ZnCr4Bi2TeO14 (C2/c) / ML-r2SCAN+U / electron effective mass 3.1 m_e
CaCu2F6 (C2/m) / ML-r²SCAN / electron effective mass 26.3 m_e
SrSi(AsO4)2 (I4/mcm) / ML-r²SCAN / electron effective mass 0.50 m_e
Ag2SnSeTe2 (Cmc21) / ML-HSE06 + SOC / electron effective mass 0.077 m_e
Ac2Zr3Te2CN6 (I2_12_12_1) / ML-r²SCAN / electron effective mass 0.70 m_e
AgDyAl2Te4 (I-4) / ML-r2SCAN+rVV10 / electron effective mass 0.67 m_e
C11H12ClNO4S (P-1) / ML-r2SCAN+rVV10 / electron effective mass 7.5 m_e
ScAs3Se6 (R3) / ML-r²SCAN / electron effective mass 0.73 m_e
NaLiGa2Se2O2 (P-6) / ML-r²SCAN / electron effective mass 0.270 m_e
C6H8BeN6O6 (P2_1/c) / ML-r2SCAN+rVV10 / electron effective mass 8.9 m_e
Sr2AtHCl6 (P2_1/c) / ML-r²SCAN / electron effective mass 3.3 m_e
C7H17NO2As (P2_1) / ML-r2SCAN+rVV10 / electron effective mass 4.2 m_e
C26H38N2 (P-1) / ML-r2SCAN+rVV10 / electron effective mass 5.0 m_e
K2MgSiO4 (Pca2_1) / ML-r2SCAN+rVV10 / electron effective mass 0.47 m_e
Sr7NbZn2Si2Ge5N17 (Cc) / ML-r²SCAN / electron effective mass 0.77 m_e
Ca3Fe2Zr2GeO12 (I4_1/acd) / ML-r2SCAN+U / electron effective mass 24.9 m_e